According to ML-HSE, SrCa₂MgSi₂O₈ (space group P3̄) has an ion-clamped dielectric constant of 2.94.
At the ML-r²SCAN+rVV10 level, amorphous La39Y35Zr26 oxide (remark: a learned potential made the glass) shows an E_form of -3.76 eV/atom.